Output of a DFT surrogate for real and hypothetical materials (not calculations):

[ML-r2SCAN+rVV10] CuNb4C2S4 (P3m1, #156): formation energy per atom = -0.94 eV/atom
[ML-DFT (r2SCAN)] (1 0 0)-oriented CaAg2Si2 surface (P4/nmm, #129): specific surface energy = 0.87 J/m²